Surrogate-model predictions

Q: What does ML-r2SCAN+rVV10 give for V(110) on RuO2(101) (rutile structure) (remark: this method has passed no lab check, and failed one on pairs that react)?
A: The work of separation is 5.8 J/m².

Task: estimate the ML-r2SCAN+rVV10 result for hexagonal CdS(10-10) grown on SrZn2P2(0001).
Answer: work of separation 0.95 J/m²

Task: estimate the ML-r2SCAN+rVV10 result for CaO(100) grown on rhombohedral LaAlO3(01-12).
Answer: work of separation 0.83 J/m²

Q: What does ML-r2SCAN+rVV10 give for LaRu2(110) grown on Na2PtO2(001) (remark: this method failed a lab check: work of separation)?
A: The work of separation is 1.45 J/m².

Task: estimate the ML-r2SCAN+rVV10 result for ZrN(100) grown on AlGaN2(010) [wurtzite (10-10)] (remark: this method failed a lab check: work of separation).
Answer: work of separation 1.84 J/m²

Task: estimate the ML-r2SCAN+rVV10 result for YbIn(110) grown on CdZnTe2(100) [zincblende (110)] (remark: this method failed a lab check: work of separation).
Answer: work of separation 1.25 J/m²

Task: estimate the ML-r2SCAN+rVV10 result for Ta2C(0001) grown on CoPt(101).
Answer: work of separation 5.31 J/m²

Task: estimate the ML-r2SCAN+rVV10 result for NiAs(10-11) grown on cubic HfO2(111) (remark: this method failed a lab check: work of separation).
Answer: work of separation 0.93 J/m²

Task: estimate the ML-r2SCAN+rVV10 result for MnSb(10-11) grown on Ru7B3(10-10).
Answer: work of separation 3.41 J/m²

Q: What does ML-r2SCAN+rVV10 give for Ti(0001) grown on OsAs2(101) (remark: this method failed a lab check: work of separation)?
A: The work of separation is 4.48 J/m².

Q: What does ML-r2SCAN+rVV10 give for Ta2O5(100) grown on rhombohedral MoS2(0001)?
A: The work of separation is 0.39 J/m².

Q: What does ML-r2SCAN+rVV10 give for Cu3Al(100) grown on rhombohedral Ga2O3(0001) (remark: this method failed a lab check: work of separation)?
A: The work of separation is 1.8 J/m².

Q: What does ML-r2SCAN+rVV10 give for TlF(100) grown on BaMg2P2(0001)?
A: The work of separation is 0.56 J/m².

Task: estimate the ML-r2SCAN+rVV10 result for CaMoO4(001) grown on La2SiO5(100).
Answer: work of separation 0.8 J/m²

Q: What does ML-r2SCAN+rVV10 give for Cr(111) grown on ZrSi(010)?
A: The work of separation is 3.08 J/m².

Q: What does ML-r2SCAN+rVV10 give for TaN(10-11) [P-62m] grown on Co2Si(001)?
A: The work of separation is 3.29 J/m².